A fitted model's guesses:

ML-r²SCAN+rVV10 run on Ba(110) on top of C-terminated tungsten carbide-structured MoC(0001) (remark: this method failed a lab check) finished: work of separation (WoS) = 3.23 J m-2
ML-r²SCAN+D3 run on amorphous Sb18Ga15Se36Te31 (remark: a learned potential made the glass) finished: form. energy = -0.23 eV/atom
ML-r²SCAN+rVV10 run on Tm2SnS [R-3m] finished: modulus of elasticity in shear = 40.2 GPa
ML-r²SCAN+rVV10 run on BeLiRbTe2 [P21] finished: mh = 0.86 mₑ